{"formula": "BaCuIn", "sg": "P63/mmc", "xc": "ML-r2SCAN meta-GGA", "hyperbolic spectral bandwidth Δ(ħω) [eV]": 0.000}